Compound & Theory & Remark & Schottky barrier height for electrons [eV] \\
\hline
ZrSiSe contact to single-layer SnSe2 & ML-r2SCAN+rVV10 with HSE06 band edges & this method failed a lab check & 0.21 \\